Estimated by a model fitted to DFT

| Compound | Method | Remark | Work of separation [J/m²] |
|---|---|---|---|
| body-centered cubic W (110) on top of orthorhombic GdAlO3 (100) | ML-estimated r2SCAN+rVV10 | this method failed a lab check: work of separation | 2.17 |
| orthorhombic SnWO4 (010) on top of orthorhombic Gd3GaO6 (110) | ML-estimated r2SCAN+rVV10 | - | 0.84 |